Properties predicted by machine learning for real and hypothetical materials.

the cesium beryllium oxide Cs$_2$Be$_5$O$_{10}$ (Immm, no. 71) was studied in ML-r2SCAN+U, where its incompressibility equals 59 GPa.